Machine-learning estimates, not calculations

ML-predicted HSE06 hybrid DFT run on monoclinic HfO2 (P21/c), La on Hf's site next to interstitial Co (remark: shallow levels aren't counted) finished: double donor level (2+/+) above Ev = 1.6 eV
ML-estimated HSE06 hybrid DFT run on anatase O2Ti (I41/amd), S at the O position adjacent to H in an interstitial position (remark: shallow levels aren't counted) finished: transition level (8+/7+) above Ev = 0.51 eV